Provenance: each value below was estimated by a machine-learned model emulating the named method, and none was calculated or measured. Some random noise has been added.

For an interstitial Cu atom and the Co_i defect on neighbouring sites in Sc2O3 (Ia-3), the ML-HSE06 pair binding energy (energy of the isolated neutral defects minus that of the neutral pair) is 1.0 eV.
We report the ML-HSE06 pair binding strength (energy by which the neutral pair lies below its separate neutral constituents) for the Co_Zr substitutional defect and Ni at a site normally held by Si side by side in zircon, ZrSiO4 as about 1.07 eV.
We report the ML-HSE06 binding energy (energy released when two neutral defects form a neutral pair) for one Br atom in place of a host Sb atom as a nearest neighbour of a single O interstitial in GaSb (F-43m) as 1.3 eV.
System: the nearest-neighbour configuration of a vacancy on the S sublattice and interstitial Zr in ZnS; functional: ML-HSE06; association energy (energy released on pairing, with all species neutral): 2.99 eV.
The ML-HSE06 value of the pair dissociation energy (energy needed to split the neutral pair into isolated neutral defects) for a complex of Fe occupying one Si site and an interstitial Ru atom at nearest-neighbour separation in zircon, ZrSiO4 is 4.7 eV.
For one C atom in place of a host Hf atom and the C_O substitutional defect on neighbouring sites in HfZrO4 (Pc), the complex binding energy (sum of the two neutral formation energies minus that of the neutral pair) at the ML-HSE06 level of theory is 1.7 eV.
What does ML-HSE06 give for the defect-pair binding energy (all species neutral, positive for attraction) of the Nb_i defect and the Ru-on-In substitution side by side in InP? 2.2 eV.
For the neutral binding energy (referenced to the two isolated neutral defects, positive if pairing is favoured) of an extra Cu atom between lattice sites and an interstitial vanadium atom side by side in zircon, ZrSiO4, ML-HSE06 yields about -0.4 eV.
Method: ML-HSE06; property: binding energy (cost of moving the two defects far apart, all species neutral); structure: the first-neighbour pair formed by the As-on-S substitution and a single Br atom replacing S in monolayer MoS2; value: about 1.8 eV.
[ML-HSE06] The defect-pair binding energy (all species neutral, positive for attraction) for a single Nb interstitial with N substituting for Te as its nearest neighbour in zinc-blende ZnTe is 2.30 eV.
We consider the 1NN complex of one Bi atom in place of a host Al atom with S substituting for As in AlAs, for which the ML-HSE06 pair binding energy (energy of the isolated neutral defects minus that of the neutral pair) is 0.9 eV.
What does ML-HSE06 give for the neutral-pair binding energy (positive when the pair is more stable than its separate neutral parts) of the 1NN complex of the Li-on-Ce substitution with an interstitial Cr atom in fluorite CeO2? 4.86 eV.
